Sr3AgMg12 (space group P4/mmm, tetragonal) / ML-r2SCAN meta-GGA / unscreened Drude plasma frequency ħω_p: 4.6 eV